Calculated results with some random noise added

1. MgO [Fm-3m], first-neighbour pair formed by Na at a site normally held by Mg and Na on the Mg sublattice: approximate HSE06 0/-1 charge-state transition energy above the VBM 0.81 eV
2. zinc-blende SiGe [F-43m], P_Si-V_Si pair, an ordered alloy: approximate HSE06 (remark: P_Si–v_Si(+1) can rearrange into a lower defect; P_Si–v_Si can rearrange into a lower defect) transition level above valence band (+1/0) -0.09 eV
3. low quartz (SiO2), S on the O site paired with a vacant Si site: approximate HSE06 0/-2 charge-state transition energy above the VBM 5.67 eV
4. α-Al2O3 [R-3c], Zn on Al's site next to a vacancy of Al: approximate HSE06 (remark: Zn_Al–v_Al(+1) can rearrange into a lower defect; Zn_Al–v_Al(0) can rearrange into a lower defect; Zn_Al–v_Al can rearrange into a lower defect) +1/0 level, VBM-referenced 0.86 eV
5. monoclinic HfO2, La occupying one Hf site as a nearest neighbour of La at a site normally held by Hf: approximate HSE06 (remark: the host may rearrange around La_Hf–La_Hf(+1); a lower state of La_Hf–La_Hf(+1) may be missing; the host may rearrange around La_Hf–La_Hf(0)) transition level above valence band (+1/0) 0.84 eV